Estimates, from a fitted model

For each compound: ML-estimated band gap [electron volts]; ML-estimated formation enthalpy [eV atom⁻¹]
K₂In₃AgO₆: 2.8 -1.66
LiAlHg2Se4: 1.6 -0.71
Bi₂As₃S₇: 1.6 -0.23
CCl₂: 5.5 -0.19
InH(WO₄)₂: 3.9 -2.00
YCd₃As₃: 0.57 -0.58
Li2Si1.94Bi0.06O5: 6.1 -2.90
NaLa(S2O5)2: 4.8 -1.92
Tb3CrS6: 1.4 -1.98
Cu₁.₉₂O₀.₉₈₀₁Cl₀.₀₀₉₉N₀.₀₉ (Pn3̄m, no. 224): 2.4 -0.53
Rb₀.₈Tl₀.₂Cl: 5.2 -1.95